Estimates for ideal, clean interfaces

1. cubic FeRh(100) on top of cubic InAs(100): ML-predicted r2SCAN+rVV10 (remark: this method failed a lab check: work of separation) separation work 2.42 J m-2
2. orthorhombic GeAsSe(001) on top of cubic ScN(100): ML-predicted r2SCAN+rVV10 separation work 0.46 J m-2
3. rock-salt NdTe(100) on top of cubic TiNiSn(110): ML-predicted r2SCAN+rVV10 (remark: this method failed a lab check: work of separation) separation work 1.69 J m-2
4. monoclinic Ti8Se3(20-1) on top of fcc Cu(100): ML-predicted r2SCAN+rVV10 separation work 3.53 J m-2
5. trigonal CaMg2As2(10-11) on top of rhombohedral RbYS2(10-14): ML-predicted r2SCAN+rVV10 separation work 0.69 J m-2
6. rhombohedral LaCuO3(11-20) on top of cubic ZnS(110): ML-predicted r2SCAN+rVV10 (remark: this method failed a lab check: work of separation) separation work 1.12 J m-2
7. Fddd TiSi2(010) on Fm-3m Ag(100): ML-predicted r2SCAN+rVV10 separation work 2.02 J m-2
8. Pm-3m NiAl(110) on P63/mmc Nd(0001): ML-predicted r2SCAN+rVV10 separation work 2.69 J m-2
9. cubic NiMnSb(100) on top of cubic CoAl(110): ML-predicted r2SCAN+rVV10 separation work 3.56 J m-2
10. I-4 Cu2ZnSnSe4(001) on Fd-3m Ge(100): ML-predicted r2SCAN+rVV10 separation work 1.33 J m-2
11. delafossite PtCoO2(0001) on top of zinc-blende AlSb(111)B: ML-predicted r2SCAN+rVV10 (remark: this method failed a lab check: work of separation) separation work 4.63 J m-2
12. bcc W(110) on top of monoclinic CuAl(11-2): ML-predicted r2SCAN+rVV10 separation work 4.25 J m-2
13. β-Ta2N(0001) on top of tetragonal MgH2(101): ML-predicted r2SCAN+rVV10 (remark: this method failed a lab check: work of separation) separation work 2.81 J m-2
14. P-4m2 InGaSb2(100) [zincblende (110)] on P63mc InN(11-20): ML-predicted r2SCAN+rVV10 separation work 1.34 J m-2
15. Cmcm SrSn(010) on Im-3m K(110): ML-predicted r2SCAN+rVV10 separation work 0.31 J m-2
16. Pm-3m SrMg(111) on I4/mmm Pa(101): ML-predicted r2SCAN+rVV10 separation work 1.98 J m-2
17. hexagonal La(0001) on top of orthorhombic InGaN2(110) [wurtzite (10-10)]: ML-predicted r2SCAN+rVV10 (remark: this method failed a lab check: work of separation) separation work 2.76 J m-2
18. hexagonal Pd2Si(10-10) on top of fcc Pb(111): ML-predicted r2SCAN+rVV10 separation work 1.96 J m-2
19. Pnma CsPbBr3(010) on F-43m TiNiSn(110): ML-predicted r2SCAN+rVV10 separation work 1.1 J m-2
20. monoclinic ZrTe3(001) on top of orthorhombic FeAl6(111): ML-predicted r2SCAN+rVV10 separation work 0.78 J m-2
21. CuAu(101)/C49-type TiSi2(111) interface: ML-predicted r2SCAN+rVV10 (remark: this method has passed no lab check, and failed one on pairs that react) ideal work of separation (W_sep) 2.38 J m-2
22. cubic SrS(100) on top of tetragonal SrHCl(001): ML-predicted r2SCAN+rVV10 separation work 0.63 J m-2
23. rhombohedral Bi2Te2Se(0001) on top of hexagonal BaAgP(0001): ML-predicted r2SCAN+rVV10 separation work 0.7 J m-2
24. Ag(001)/brookite-type TiO2(001) interface: ML-predicted r2SCAN+rVV10 (remark: this method failed a lab check: a work of adhesion's change between two substrates) ideal work of separation (W_sep) 0.73 J m-2
25. C2/c Nb2O5(111) on Pnma Ca2Si(011): ML-predicted r2SCAN+rVV10 separation work 1.79 J m-2
26. orthorhombic Nb2B3(111) on top of α-MoB(001): ML-predicted r2SCAN+rVV10 separation work 3.92 J m-2
27. Fd-3m HfMo2(110) on I-42m V3S(110): ML-predicted r2SCAN+rVV10 separation work 4.23 J m-2
28. tetragonal MoO2(100) on top of orthorhombic ScAlN2(110) [wurtzite (10-10)]: ML-predicted r2SCAN+rVV10 (remark: this method failed a lab check: work of separation) separation work 2.24 J m-2
29. R-3m B6As(10-11) on Fm-3m MgO(100): ML-predicted r2SCAN+rVV10 separation work 0.42 J m-2
30. antifluorite Ir2P(100) on top of hexagonal WSe2(0001): ML-predicted r2SCAN+rVV10 (remark: this method failed a lab check: work of separation) separation work 1.72 J m-2
31. fcc Pt(111) on top of rhombohedral KYS2(10-14): ML-predicted r2SCAN+rVV10 (remark: this method failed a lab check: work of separation) separation work 1.33 J m-2
32. fcc Cu(111) on top of tetragonal BiOI(001): ML-predicted r2SCAN+rVV10 (remark: this method failed a lab check: work of separation) separation work 0.45 J m-2